Machine-learning estimates for real and hypothetical materials (not simulated directly):

ML-hybrid DFT (HSE06) run on La3Ta2N5Se2(0 0 1) slab in I4/mmm, No. 139, from the bulk band edges finished: ionization energy = 5.89 eV
ML-DFT (r2SCAN) run on Ba8Zn in I4/mmm, No. 139 finished: estimated band gap = 0.00 eV
ML-r2SCAN+rVV10 with HSE06 band edges run on yttrium borate (100)/rhombohedral copper aluminum oxide (01-12) interface finished: valence offset (film less substrate) = -2.20 eV
ML-DD-RSH-CAM run on Ba3GeN in C2/m, No. 12, La atom occupying a Ba lattice site (remark: further charges may be stable) finished: transition level above valence band (+1/0) = 0.53 eV
ML-RPBE run on Al3Ga9Ru7Rh(0 1 1) slab in P2_12_12, No. 18 finished: adsorption energy of H by RPBE = -0.39 eV
ML-HSE06+SOC run on junction between In0.125Al0.6875Ga0.1875N and InxGa1−xN (x = 0.375), pseudomorphic on GaN(10−10) (remark: this method failed a lab check) finished: hole barrier from the first layer into the second = -0.65 eV
ML-r2SCAN+rVV10 with HSE06 band edges run on Ni(001) on BaF2(111) (fluorite structure) finished: electron barrier = 3.23 eV
an ML model of a learned potential run on non-crystalline Al0.59Ta0.41O1.206N0.469 finished: density = 5.53 g/cm³
ML-r2SCAN+rVV10 run on amorphous Sn53Cr34Al13 oxide (remark: a learned potential made the glass) finished: density = 5.44 g/cm³
ML-r2SCAN+rVV10 with HSE06 band edges run on zirconium nitride (100) contact on monoclinic HZO(102) [ferroelectric hafnia (210)] (remark: this method failed a lab check) finished: electron barrier = 1.08 eV
ML-DFT (r2SCAN) run on Rh on amorphous Al2O3 with 2 O/nm² between them (remark: a learned potential made the glass; this method failed a lab check) finished: effective work function = 5.27 eV
ML-DFT (r2SCAN) run on BeAl4SbAs3Te in Cm, No. 8, temperature: 300 finished: mean lattice thermal conductivity with one isotope of each element at 300 K by the Boltzmann equation in r2SCAN = 37 W/(m K)
ML-r2SCAN+rVV10 with HSE06 band edges run on I41md TaAs(103) on P63/mmc WS2(0001) (remark: this method failed a lab check) finished: electron barrier = 0.84 eV
ML-r2SCAN+rVV10 run on non-crystalline Al63N24O7H6 (2.369 g/cm3) (remark: a learned potential made the glass) finished: formation energy = -0.96 eV/atom
ML-r2SCAN+rVV10 with HSE06 band edges run on barium orthostannate (001)/barium stannate (110) interface finished: valence offset (film less substrate) = 1.74 eV
ML-r2SCAN+rVV10 run on C13H10BrI5O8 in P1, No. 1 finished: mean electron mass = 6.5 m_e
ML-DFT (r2SCAN) run on Ba2AgAu3Zn4 in P-4m2, No. 115 finished: plasma frequency = 4.29 eV
ML-r2SCAN+U run on CaCo4(TeO3)4Cl2 in C2/c, No. 15 finished: bulk modulus = 45.2 GPa
ML-hybrid DFT (HSE06) run on CdFe2F8 in P2_1/c, No. 14, F vacancy (remark: further charges may be stable) finished: transition level above valence band (0/-1) = 4.83 eV
ML-r2SCAN+rVV10 run on bismuth(0001) in contact with Ti-terminated calcium titanate (010) (orthorhombic perovskite type) (remark: this method failed a lab check) finished: work of separation = 0.42 J/m²
ML-r2SCAN with hybrid band edges run on 4H-SiC with an a-Be0.7Si0.3O1.3 overlayer (remark: a learned potential made the glass; this method failed a lab check) finished: electron barrier = 2.29 eV
ML-DFT (r2SCAN) run on ScHfSnC in P-3m1, No. 164, single Hf ↔ C site swap, charge: 0 finished: energy to exchange two nearby atoms = 7.96 eV
ML-DFT-PBEsol run on V3B2 in P4/mbm finished: energy of formation = -0.78 eV/atom
ML-DFT (r2SCAN) run on Y2ThTi4MnIr in P-3m1, No. 164 finished: phonon-limited resistivity at 300 K = 110 μΩ cm